ML-B3LYP gives LaKO2 in #166 a static dielectric constant of 18.4.
ML-r²SCAN+U and HSE06 gives CaYMnSnO6 in Cmm2 a static dielectric constant of 17.0.
ML-DFT-HSE06 gives LaCe2Cu3Si2O14 in #2 a static dielectric constant of 17.7.
ML-DFT-r2SCAN gives Gd(CN2)F in Pnma a static dielectric constant of 11.9.
ML-DFT-r2SCAN gives SrGaAsTe in #36 a static dielectric constant of 15.0.
ML-DFT-r2SCAN predicts that MgZrNb2O8 in #3 has a static dielectric constant of 24.7.
ML-DFT-r2SCAN gives Li2Ra3V2O7Cl4 in #12 a static dielectric constant of 10.7.
ML-DFT-r2SCAN gives Sr2OsH6 in Fm-3m a static dielectric constant of 9.4.